ML-DFT (r2SCAN) gives tetragonal FeNi12B3 (P4/mmm) a bulk modulus K of 233 GPa.
ML-r2SCAN+U gives triclinic Ga2GeB2O8 (P1) a modulus of elasticity in shear of 104 GPa.
ML-r2SCAN+rVV10 with HSE06 band edges gives a film of ScAlN2(010) [wurtzite (10-10)] on NaH(100) an E_v(ScAlN2) - E_v(NaH) of 1.26 eV.
ML-r2SCAN+rVV10 predicts that orthorhombic Rb2MnHfS4 (Fddd) has a conduction-band effective mass of 2.40 m₀.
ML-r2SCAN+rVV10 gives monoclinic C6H5CuN4O2S (P2_1/c) an effective mass of holes of 6.3 m₀.
ML-HSE06 with spin–orbit coupling predicts that Al0.6875Ga0.3125Sb/InAs0.8125P0.1875 on InP(001) (remark: this method failed a lab check) has an E_v(Al0.6875Ga0.3125Sb) - E_v(InAs0.8125P0.1875) of 0.55 eV.
ML-r2SCAN+rVV10 with HSE06 band edges predicts that a film of WO3(001) on MgF2(100) has an E_v(WO3) - E_v(MgF2) of 2.16 eV.
ML-DFT (r2SCAN) predicts that the monoclinic CdYCuS3 (001) surface (Pm) (from the bulk band edges) has an ionization energy of 5.30 eV.
ML-r2SCAN+rVV10 gives the rhombohedral SnGe3Se4 (10-17) surface (R3m) a surface energy σ of 0.37 J m-2.
ML-DFT (r2SCAN) predicts that the tetragonal Y2Zr2Ni (211) surface (P4/mbm) has a surface energy σ of 1.26 J m-2.
ML-DFT (r2SCAN) gives amorphous Si28La27P23Al22 oxide (remark: a learned potential made the glass) a static dielectric constant ε_0 of 9.4.
ML-r2SCAN+rVV10 with HSE06 band edges predicts that Zn replacing Tb (Zn_Tb) in rhombohedral KTbS2 (R-3m) (remark: further charges may be stable; 4f levels left out) has a (1-/0) defect level above the top of the valence band of 0.80 eV.
ML-DFT (r2SCAN) gives BiAsTe2S (I-4m2) a ΔH_f of -0.11 eV/atom.
ML-r2SCAN+rVV10 gives melt-quenched amorphous tungsten indium oxide (W0.74In0.26O2.61) (remark: a learned potential made the glass) a ρ of 5.80 g cm⁻³.
ML-DFT (r2SCAN) predicts that tetragonal Mg7Ta7Ti3Ru7W (I4mm) has a free-carrier plasma frequency of 2.54 eV.
ML-r2SCAN with HSE06's shift gives melt-quenched amorphous Sc0.73Si0.16Y0.11Ox (remark: a learned potential made the glass; this method failed a lab check) an estimated Tauc gap energy E_T of 5.61 eV.
ML-DFT (r2SCAN) gives V4Si3 (Pbcm) a ΔH_f of -0.51 eV/atom.
ML-HSE06+D3 gives rhombohedral AsTeBr (R3m) an ε_inf of 12.2.
ML-DFT (r2SCAN) gives amorphous Si88Zr12 oxynitride with 83% N (remark: a learned potential made the glass) a static dielectric constant ε_0 of 9.8.
ML-r2SCAN+rVV10 predicts that SnTe(100) covered by monoclinic Al2O3(100) (remark: this method failed a lab check) has a work of separation of 0.36 J m-2.
ML-r2SCAN+rVV10 with HSE06 band edges predicts that a native Te interstitial (Te_i) in rhombohedral As2Te3 (R-3m) (defect formation energy minimized over growth conditions) (remark: further charges may be stable) has a midgap formation energy of 1.90 eV.
ML-r2SCAN with HSE06's shift predicts that melt-quenched amorphous Lu–Sb–Te (53 at.% Lu, 21 at.% Sb and 26 at.% Te) (remark: a learned potential made the glass; this method failed a lab check) has an estimated Tauc gap energy E_T of 2.00 eV.
ML-r2SCAN+rVV10 gives CuGaO2(11-20) covered by LiCl(100) (remark: this method failed a lab check) a work of separation of 0.62 J m-2.
ML-DFT (r2SCAN) predicts that triclinic CuNb2O6 (P-1) (at 300 kelvin) has a lattice contribution to thermal conductivity in the isotopically pure limit of 8.3 W m-1 K-1.
ML-r2SCAN+rVV10 predicts that melt-quenched amorphous Hf0.43Si0.27Al0.22Sr0.08Ox (remark: a learned potential made the glass) has a formation energy relative to the pure elements of -3.39 eV/atom.
an ML model of a dielectric-dependent hybrid with spin–orbit coupling predicts that LaScO3/BaTiO3 on SrTiO3(001) (remark: this method failed a lab check) has an E_v(LaScO3) - E_v(BaTiO3) of -0.20 eV.
ML-r2SCAN+rVV10 predicts that SrGa2Te4(010) covered by Ag3Sn(001) (remark: this method failed a lab check) has a work of separation of 0.52 J m-2.
ML-r2SCAN+U predicts that monoclinic Ba4AmBiW2O12 (C2/m) has an ε_inf of 5.73.
ML-r2SCAN+rVV10 gives Ba3Se2S (Cc) an isotropic average of the lattice thermal conductivity tensor at 300 K without isotopic disorder (phonon Boltzmann equation, r2SCAN meta-GGA) of 2.61 W m-1 K-1.
ML-hybrid DFT (HSE06) gives hexagonal Er(SeH)3 (P6_3/m) (remark: 4f levels left out) an estimated E_g of 2.54 eV.
ML-hybrid DFT (HSE06) gives the trigonal Ni3(AsS4)2 (01-13) surface (P3m1) (from the bulk band edges) an ionization energy of 6.29 eV.
ML-DFT (r2SCAN) gives the tetragonal Cs7Cd4Ge3P9 (110) surface (P4/mmm) a surface energy σ of 0.26 J m-2.